- tetragonal Ca3NbPt4 in #123: ML-r²SCAN D(EF) 0.482 per eV per atom
- tetragonal Ce2TaAl4FeAgPt in #99: ML-r²SCAN ε″(633 nm) 20.0
- cubic CaLa3Bi4 in #221: ML-r2SCAN+rVV10 free-carrier plasma energy without interband screening 2.70 eV
- Rb2MgCl4 in Pbam: ML-HSE n 1.592